Estimates for ideal, clean interfaces

Within estimated r²SCAN+rVV10, rhombohedral LiPb(10$\bar{1}$1) covered by tetragonal CrO$_{2}$(100) is found to have a work of separation of 2.35 J/m².

rock-salt TbN(100) covered by cubic FeS$_{2}$(100) was studied in estimated r²SCAN+rVV10, where its work of separation equals 1.11 J/m².

an Al$_{3}$Sc(111)/Mo-terminated MoB$_{2}$(0001) (rhombohedral MoB$_{2}$ type) stack was studied in estimated r²SCAN+rVV10 (remark: this method has passed no lab check, and failed one on pairs that react), where its work of separation equals 3.92 J/m².

Within estimated r²SCAN+rVV10, Pb(111) on ZrO2(001) (baddeleyite structure) (remark: this method failed a lab check: a work of adhesion's change between two substrates) is found to have a work of separation of 0.47 J/m².

trirutile MgTa$_{2}$O$_{6}$(100) covered by bcc Ta(100) was studied in estimated r²SCAN+rVV10 (remark: this method failed a lab check: work of separation), where its work of separation equals 2.06 J/m².

hexagonal FeSn(0001) covered by fcc Cu(100) was studied in estimated r²SCAN+rVV10, where its work of separation equals 3.14 J/m².

A15 Nb$_{3}$Au(111) covered by C40 NbGe$_{2}$(0001) was studied in estimated r²SCAN+rVV10, where its work of separation equals 3.74 J/m².

W(110) on TaSi2(11−21) (C40 structure) was studied in estimated r²SCAN+rVV10 (remark: this method has passed no lab check, and failed one on pairs that react), where its work of separation equals 4.58 J/m².

cubic RbF(100) covered by rock-salt ThSe(100) was studied in estimated r²SCAN+rVV10 (remark: this method failed a lab check: work of separation), where its work of separation equals 0.42 J/m².

Within estimated r²SCAN+rVV10, cubic Cu$_{3}$Au(111) covered by D022 NbGa$_{3}$(101) is found to have a work of separation of 2.92 J/m².

cubic C(100) covered by A15 Nb$_{3}$Au(111) was studied in estimated r²SCAN+rVV10 (remark: this method failed a lab check: work of separation), where its work of separation equals 6.03 J/m².

Within estimated r²SCAN+rVV10, monoclinic BiO$_{2}$(111) covered by A15 Nb$_{3}$Au(110) (remark: this method failed a lab check: work of separation) is found to have a work of separation of 6.82 J/m².

a Cu$_{3}$Au(111)/Si-terminated Mo$_{3}$Si(110) (A15 type) stack was studied in estimated r²SCAN+rVV10 (remark: this method has passed no lab check, and failed one on pairs that react), where its work of separation equals 2.81 J/m².

tetragonal SrNb$_{4}$O$_{6}$(001) covered by AlB2-type YbSi$_{2}$(10$\bar{1}$1) was studied in estimated r²SCAN+rVV10, where its work of separation equals 0.98 J/m².

P4/mmm MnPd(101) on P63/mmc Hf(0001) was studied in estimated r²SCAN+rVV10, where its work of separation equals 3.97 J/m².

1T'-MoTe$_{2}$(001) covered by orthorhombic Y$_{4}$C$_{5}$(010) was studied in estimated r²SCAN+rVV10, where its work of separation equals 1.58 J/m².